Panel (b): CoB6, room-temperature ML-estimated work function 5.6 eV.